Rough figures, taken from calculations and perturbed at random

monoclinic HfO2, interstitial Ar atoms in charge state 0 | approximate HSE06 | hopping barrier for long-range diffusion (within the (1 0 0) plane): 2.36 eV
GaAs, Ge interstitial [+2], zinc-blende | approximate r2SCAN | activation energy for migration (in all three dimensions): 1.41 eV